# Machine-learning estimates (not simulated directly)

formula & theory & spacing [Å] \\
\hline
K (110)/CdF₂ (111) (fluorite structure) & ML-r²SCAN+rVV10 & 1.69 \\
Ru(0001) on Ta-ended Ta2N(0001) (ε-Fe2N structure) & ML-r²SCAN+rVV10 & 2.17 \\
Pd(001) on BN(110) (zinc blende structure) & ML-r²SCAN+rVV10 & 1.87 \\
Cu₃Au (111)/CaMoO₄ (001) (scheelite structure) & ML-r²SCAN+rVV10 & 2.25 \\
Ga (010)/B₂O₃ (011̄1) (trigonal boria structure) & ML-r²SCAN+rVV10 & 2.92 \\
Ta (110)/Mg-terminated KMgF₃ (001) (cubic perovskite structure) & ML-r²SCAN+rVV10 & 2.43 \\
Al₃Sc (111)/LaOBr (001) (matlockite structure) & ML-r²SCAN+rVV10 & 3.18 \\
Ag (111)/Ta₂C (0001) (anti-CdI2 structure) & ML-r²SCAN+rVV10 & 2.42 \\